Sc-Ti-Mn-Ir compound ScTiMn3Ir3 in No. 42 | ML-r²SCAN | lowest plasmon: 14.0 eV
sodium oxide Na3O2 in No. 194 | ML-r²SCAN | net magnetic moment: 0.019 μB/atom
Pd-Pt-Al compound PdPt2Al9 in No. 123 | ML-r²SCAN | estimated band gap with spin-orbit coupling: 0.00 eV
Ca2TiGeN4 in No. 62 | ML-r²SCAN | Debye temperature: 544 K
Sr2CuGeS5 in No. 36 | ML-r²SCAN | transverse sound speed: 2.33 km/s
BeZnSeS in No. 160 | ML-r²SCAN | largest harvesting figure: 0.23 GPa
CaW(PO4)2 in No. 12 | ML-r2SCAN+U shifted to the HSE06 gap | birefringence at long wavelengths: 0.069
Rb2Mo3O10 in C2/c | ML-r²SCAN | longitudinal sound speed: 2.99 km/s
Al(100) on a Pr2O2Se(0001) substrate | ML-r2SCAN+rVV10 with HSE06 band edges (remark: this method failed a lab check; 4f levels left out) | hole barrier: 2.27 eV
C13H8Cl2O in No. 15 | ML-r2SCAN+rVV10 | elastic constant (C11): 17 GPa
C11H14ClNO2 in No. 2 | ML-HSE06 | estimated band gap with spin-orbit coupling: 4.27 eV
Ba4Sm2In2Te5Se5 in R-3 | ML-r2SCAN+rVV10 shifted to the HSE06 gap | refractive index at long wavelengths: 2.62